Estimated by a model fitted to DFT

Q: What does ML-estimated r2SCAN+rVV10 give for TiN(001) on top of TaN-terminated TaN(11−21) (ε-TaN type) (remark: this method has passed no lab check, and failed one on pairs that react)?
A: The ideal work of separation is 2.49 J m⁻².

Q: What does ML-estimated r2SCAN+rVV10 give for cubic ZnTe(110) covered by tetragonal RuO2(100) (remark: this method failed a lab check: work of separation)?
A: The ideal work of separation is 0.91 J m⁻².

Task: estimate the ML-estimated r2SCAN+rVV10 result for Pm-3m PdCu3(100) on Pm-3m TbHg(110).
Answer: ideal work of separation 2.97 J m⁻²

Task: estimate the ML-estimated r2SCAN+rVV10 result for Be(0001) on top of HfO2(001) (baddeleyite type) (remark: this method failed a lab check: a work of adhesion's change between two substrates).
Answer: ideal work of separation 1.31 J m⁻²

Q: What does ML-estimated r2SCAN+rVV10 give for cubic TiW(100) [bcc (100)] covered by hexagonal Nb2AlC(10-10)?
A: The ideal work of separation is 2.71 J m⁻².

Task: estimate the ML-estimated r2SCAN+rVV10 result for Pm-3m ZrRu(111) on P63/mcm Zr5Si3(0001).
Answer: ideal work of separation 5 J m⁻²

Q: What does ML-estimated r2SCAN+rVV10 give for orthorhombic Ag2BaSnS4(001) covered by TiSi2(010) (Cmcm) (remark: this method failed a lab check: work of separation)?
A: The ideal work of separation is 1.71 J m⁻².

Task: estimate the ML-estimated r2SCAN+rVV10 result for P42/nmc Nb4O5(201) on Fddd BaAu2P4(011) (remark: this method failed a lab check: work of separation).
Answer: ideal work of separation 1.89 J m⁻²

Q: What does ML-estimated r2SCAN+rVV10 give for F-43m LiAlSi(110) on Cmme Pb2OClF(001)?
A: The ideal work of separation is 1.15 J m⁻².

Q: What does ML-estimated r2SCAN+rVV10 give for HfO2(100) (Pca21) covered by hexagonal MoP(10-10) (remark: this method failed a lab check: work of separation)?
A: The ideal work of separation is 0.95 J m⁻².

Task: estimate the ML-estimated r2SCAN+rVV10 result for rhombohedral AlF3(01-12) covered by tetragonal Ir3Si(101) (remark: this method failed a lab check: work of separation).
Answer: ideal work of separation 0.4 J m⁻²

Task: estimate the ML-estimated r2SCAN+rVV10 result for hexagonal InN(11-20) covered by monoclinic ZrMo2O8(001).
Answer: ideal work of separation 0.92 J m⁻²

Task: estimate the ML-estimated r2SCAN+rVV10 result for cubic CaF2(110) covered by cubic CuBr(100).
Answer: ideal work of separation 0.41 J m⁻²

Task: estimate the ML-estimated r2SCAN+rVV10 result for orthorhombic Zr3AlN(001) covered by tetragonal SrGa4(101).
Answer: ideal work of separation 2.59 J m⁻²

Q: What does ML-estimated r2SCAN+rVV10 give for Cu(111) on top of Y-terminated aluminium diboride-type YB2(11−21) (remark: this method has passed no lab check, and failed one on pairs that react)?
A: The ideal work of separation is 2.15 J m⁻².

Task: estimate the ML-estimated r2SCAN+rVV10 result for cubic Nb(100) covered by hexagonal NiSb(10-11).
Answer: ideal work of separation 3.68 J m⁻²

Q: What does ML-estimated r2SCAN+rVV10 give for orthorhombic ScGe(010) covered by tetragonal Sn(110)?
A: The ideal work of separation is 1.44 J m⁻².

Q: What does ML-estimated r2SCAN+rVV10 give for tetragonal Ba2SnO4(001) covered by cubic CuS2(100) (remark: this method failed a lab check: work of separation)?
A: The ideal work of separation is 0.48 J m⁻².

Q: What does ML-estimated r2SCAN+rVV10 give for orthorhombic BiGaO3(001) covered by orthorhombic Cr3C(011) (remark: this method failed a lab check: work of separation)?
A: The ideal work of separation is 2.52 J m⁻².

Task: estimate the ML-estimated r2SCAN+rVV10 result for cubic GaN(111)A covered by cubic Ni(111) (remark: this method failed a lab check: work of separation).
Answer: ideal work of separation 3.99 J m⁻²

Q: What does ML-estimated r2SCAN+rVV10 give for cubic ZrC(100) covered by cubic ScAl3(100)?
A: The ideal work of separation is 2.44 J m⁻².

Task: estimate the ML-estimated r2SCAN+rVV10 result for cubic SiC2N4(111) covered by hexagonal SrPd5(0001) (remark: this method failed a lab check: work of separation).
Answer: ideal work of separation 1.42 J m⁻²

Q: What does ML-estimated r2SCAN+rVV10 give for P21/c MoO2(010) on Fdd2 PtF4(010) (remark: this method failed a lab check: work of separation)?
A: The ideal work of separation is 1.7 J m⁻².

Q: What does ML-estimated r2SCAN+rVV10 give for hexagonal Nd(0001) covered by orthorhombic SrRuO3(100)?
A: The ideal work of separation is 3.68 J m⁻².